Estimates, from a fitted model

ML-estimated atomic volume [Å³]:
RbV3Ni3H2O12 is 11.92
H3C10IBr2Cl2O2 is 16.84
Ho2CuIn8O15.31S0.69 is 13.19
Cd2Ge is 22.7
TiSiRh is 14.30
Li0.96Cu0.04N3 is 11.22
Ag4Bi5GeS11 is 23.1
PbAu5 is 18.56
LaSiTl is 25.8
Pb2SeCl2O3 is 20.1
KLaGa4O8 is 14.13
K2PSO4F3 is 15.91
Te2SI6NCl5F4 is 30.1
SrAg2SnS4 is 23.6
Ba2CoI6 is 38.9
Li3ScSi2O7 is 10.66